Crystal & Symmetry & Case & Method & Remark & Result \\
\hline
CdTa/a-ZrO2 & - & - & ML-r2SCAN meta-GGA & a learned potential made the glass; this method failed a lab check & effective work function 3.82 eV \\
tetragonal Bi3NbO9Ti & I4mm & at 300 K & ML-r2SCAN meta-GGA & - & isotopically pure lattice thermal conductivity 2.02 W/(m K) \\
In0.0625Al0.8125Ga0.125As0.3125Sb0.6875/In0.5625Al0.3125Ga0.125P on In0.375Ga0.625As(001) & - & - & ML-HSE06 + SOC & this method failed a lab check & electron barrier from the first layer into the second -0.11 eV \\
Si(100) (Fd-3m) on Cd2GeAs4(001) (Pnma) & - & - & ML-r2SCAN+rVV10 & this method failed a lab check & work of separation 1.38 J/m² \\
monoclinic CoMg2Y & C2/c & (11-2) face & an ML model of the study of adsorption in HSE06 (starting from r2SCAN's structures) & - & adsorption energy of H by HSE06 -0.83 eV \\
cubic BP & F-43m & H interstitial (H(i)) & ML-r2SCAN with HSE06 band edges & further charges may be stable & transition level above valence band (+1/0) 1.15 eV \\
orthorhombic HgLiO8Pu2 & Cmmm & - & ML-HSE06 hybrid DFT & - & estimated band gap 1.68 eV \\
hexagonal CMg3N3 & P6_3/mmc & N vacancy defect (v(N)) & ML-DD-RSH-CAM & further charges may be stable & transition level above valence band (+1/0) 2.92 eV \\
monoclinic C4H6DyClO6 & C2/m & (110) face, from the bulk band edges & ML-r2SCAN+rVV10 & 4f levels left out & ionization potential 7.54 eV \\
a-Ge0.1As0.03Te0.78Se0.09 & - & - & ML-r2SCAN+D3 & a learned potential made the glass & formation energy 0.08 eV/atom \\
a-Y0.53Zr0.28Ti0.19O1.73 & - & - & ML-r2SCAN+rVV10 & a learned potential made the glass & density 5.08 g/cm³ \\
tetragonal Ba3CoO5 & I4/mcm & - & ML-HSE06 hybrid DFT & - & estimated band gap 2.06 eV \\
KLiSO4 & P31c & - & ML-HSE06 hybrid DFT & - & electronic permittivity 2.13 \\
1L-PtTe2 contacted by As(0001) & - & - & ML-r2SCAN+rVV10 with HSE06 band edges & this method failed a lab check & electron barrier 0.44 eV \\
Pb3W/a-ZrO2 & - & - & ML-r2SCAN meta-GGA & a learned potential made the glass & unrelaxed work of separation 0.32 J/m² \\
Dy2V5Sb2Rh5 & C2/m & - & ML-r2SCAN meta-GGA & 4f levels left out & estimated band gap 0.00 eV \\